CrTe2 (chromium telluride) (P-3m1, #164), neutral chromium vacancy (V_Cr), Cr-rich
functional: ML-r2SCAN+rVV10
E_form: 2.85 eV

Ga2MoO5 (gallium molybdenum oxide) (C2/m, #12), neutral oxygen vacancy (V_O), O-rich
functional: ML-r²SCAN
E_form: 4.28 eV

LaNiGa11 intermetallic (C2/m, #12), neutral gallium vacancy (V_Ga), Ga-rich
functional: ML-r²SCAN
E_form: -0.13 eV

Nb3TiNaP2O15 (P21/c, #14), neutral niobium vacancy (V_Nb), Nb-rich
functional: ML-r2SCAN+rVV10
E_form: 14.52 eV